Estimates from a network trained on simulations

1. a-Si-Sc-O-N (cation ratio Si:Sc = 89:11, N/(N+O) = 0.09): ML-r2SCAN (remark: a learned potential made the glass) formation energy -2.78 eV atom⁻¹
2. a-Y0.53Si0.42Ta0.05Ox: ML-r2SCAN (remark: a learned potential made the glass) formation energy -3.41 eV atom⁻¹
3. a-Ga–As–Te (21 at.% Ga, 41 at.% As and 38 at.% Te): ML-r²SCAN+D3 (remark: a learned potential made the glass) formation energy -0.08 eV atom⁻¹
4. a-Ga–Si–Sb (14 at.% Ga, 21 at.% Si and 65 at.% Sb): ML-r²SCAN+D3 (remark: a learned potential made the glass) formation energy -0.07 eV atom⁻¹
5. amorphous Si81Sr19 oxynitride with 23% N: ML-r2SCAN (remark: a learned potential made the glass) formation energy -2.51 eV atom⁻¹
6. a-Ga–Bi–Te–Se (10 at.% Ga, 7 at.% Bi, 14 at.% Te and 69 at.% Se): ML-r²SCAN+D3 (remark: a learned potential made the glass) formation energy -0.12 eV atom⁻¹
7. a-Si-Al-O-N (cation ratio Si:Al = 53:47, N/(N+O) = 0.29): ML-r2SCAN (remark: a learned potential made the glass) formation energy -2.39 eV atom⁻¹
8. amorphous Si16Sb9Se75: ML-r²SCAN+D3 (remark: a learned potential made the glass) formation energy -0.20 eV atom⁻¹